Estimates for ideal, clean interfaces

| crystal | theory | remark | result |
|---|---|---|---|
| Ta-terminated tungsten carbide-structured tantalum nitride (0001) covered by cobalt (0001) | ML-predicted r2SCAN+rVV10 | this method has passed no lab check, and failed one on pairs that react | interfacial cleavage energy 5.85 J m⁻² |
| Fddd TiGe2(001) on Fm-3m Al(111) | ML-predicted r2SCAN+rVV10 | - | work of separation (WoS) 2.52 J m⁻² |
| AlInP2 (100) [P-4m2] [zincblende (110)]/LaAsTe (001) [Pnma] interface | ML-predicted r2SCAN+rVV10 | - | work of separation (WoS) 0.68 J m⁻² |
| R-3m Y2C(0001) on Fm-3m Al(100) | ML-predicted r2SCAN+rVV10 | - | work of separation (WoS) 2.46 J m⁻² |
| titanium silicon carbide (0001) [P63/mmc]/thallium fluoride (100) [Pbcm] interface | ML-predicted r2SCAN+rVV10 | this method failed a lab check: work of separation | work of separation (WoS) 1.3 J m⁻² |
| Hf2Ge (211) [I4/mcm]/AlTi4N3 (0001) [P63/mmc] interface | ML-predicted r2SCAN+rVV10 | - | work of separation (WoS) 4.15 J m⁻² |